# A fitted model's guesses for known or invented materials (not calculations)

compound; symmetry; functional; hyperbolic window width [eV]
AsCu5Sn; P4/mmm, no. 123; ML-DFT (r2SCAN); 0.000